Estimated by a model fitted to DFT

compound  method  remark  work of separation W_sep [J m-2]
P-3m1 Sb2Te(0001) on Pm-3m LaB6(111)  ML-r2SCAN+rVV10  -  0.6
I4/mmm HfH2(112) on Pca21 ZrO2(100)  ML-r2SCAN+rVV10  this method failed a lab check: work of separation  1.5
Cmcm ZrSi(111) on F-43m ScNiBi(110)  ML-r2SCAN+rVV10  this method failed a lab check: work of separation  2.1
AlN(11−20) (wurtzite structure)–Pb(111) interface  ML-r2SCAN+rVV10  this method failed its lab check  0.7
tetragonal Ti5Se4(110)/TiSi2(001) (Fddd)  ML-r2SCAN+rVV10  -  1.6
cubic SrF2(110)/tetragonal SrHBr(001)  ML-r2SCAN+rVV10  -  0.2
monoclinic Pt3Si(10-1)/orthorhombic YGe(001)  ML-r2SCAN+rVV10  -  3.2
P6/mmm YB2(10-11) on P42/mnm RuIn3(001)  ML-r2SCAN+rVV10  this method failed a lab check: work of separation  2.1
tetragonal FePt(001)/tetragonal TiGa3(001)  ML-r2SCAN+rVV10  -  5.1
Li2O(110) (antifluorite structure)–Cd(0001) interface  ML-r2SCAN+rVV10  this method failed a lab check: a work of adhesion's change between two substrates  0.7
hexagonal BN(0001)/NaCl-type LiI(100)  ML-r2SCAN+rVV10  -  0.2
tetragonal ZrS(001)/monoclinic AlNbO4(001)  ML-r2SCAN+rVV10  this method failed a lab check: work of separation  0.5